Approximate values from a learned model for known or invented materials.

We ran ML-r²SCAN+rVV10 on amorphous Ti76Hf24 oxide (remark: a learned potential made the glass) and found that its per-atom formation energy is -3.41 eV/atom.

We ran ML-r²SCAN+rVV10 on a-TiSrOxNy (Ti:Sr = 85:15, O:N = 33:67) (remark: a learned potential made the glass) and found that its per-atom formation energy is -2.16 eV/atom.

We ran ML-r²SCAN+rVV10 on a-W0.64Zn0.36O2.28 (remark: a learned potential made the glass) and found that its per-atom formation energy is -2.13 eV/atom.

We ran ML-r²SCAN+rVV10 on a-Ta0.62Sc0.2Ti0.12La0.06O2.18 (remark: a learned potential made the glass) and found that its per-atom formation energy is -3.26 eV/atom.

When Mg0.5Ni0.26Au0.24 metallic glass is calculated with ML-r2SCAN meta-GGA (remark: a learned potential made the glass), the per-atom formation energy is -0.27 eV/atom.

We ran ML-r2SCAN meta-GGA on W0.7Fe0.09B0.21 metallic glass (remark: a learned potential made the glass) and found that its per-atom formation energy is 0.19 eV/atom.

We ran ML-r²SCAN+rVV10 on a-SiBLaOxNy (Si:B:La = 68:17:15, O:N = 77:23) (remark: a learned potential made the glass) and found that its per-atom formation energy is -2.54 eV/atom.

When amorphous La70Ti30 oxide is calculated with ML-r²SCAN+rVV10 (remark: a learned potential made the glass), the per-atom formation energy is -3.66 eV/atom.

When a-Ge0.36Te0.38Se0.26 is calculated with ML-r²SCAN+rVV10 (remark: a learned potential made the glass), the per-atom formation energy is -0.04 eV/atom.

We ran ML-r²SCAN+rVV10 on amorphous Si77Zr23 oxide (remark: a learned potential made the glass) and found that its per-atom formation energy is -3.10 eV/atom.

When a-Si0.63Zr0.2Al0.17O1.915 is calculated with ML-r²SCAN+rVV10 (remark: a learned potential made the glass), the per-atom formation energy is -3.11 eV/atom.

When Mo0.67Fe0.33 metallic glass is calculated with ML-r2SCAN meta-GGA (remark: a learned potential made the glass), the per-atom formation energy is 0.33 eV/atom.

When amorphous Al21Te79 is calculated with ML-r²SCAN+rVV10 (remark: a learned potential made the glass), the per-atom formation energy is -0.14 eV/atom.

When a-Hf0.66Mg0.27La0.07O1.695 is calculated with ML-r²SCAN+rVV10 (remark: a learned potential made the glass), the per-atom formation energy is -3.58 eV/atom.

When W0.67Zr0.33 metallic glass is calculated with ML-r2SCAN meta-GGA (remark: a learned potential made the glass), the per-atom formation energy is 0.32 eV/atom.

When a-Zr0.66Sr0.34O1.66 is calculated with ML-r²SCAN+rVV10 (remark: a learned potential made the glass), the per-atom formation energy is -3.56 eV/atom.